Estimates for ideal, clean interfaces

crystal, functional, separation work [J/m2]
Fm-3m Pt(100)/P6_3/mcm Zr5Al3C(10-10) interface, ML-predicted r2SCAN+rVV10, 5.9
P-421m AgYTe2(100) on Cmcm InBr(010), ML-predicted r2SCAN+rVV10, 0.3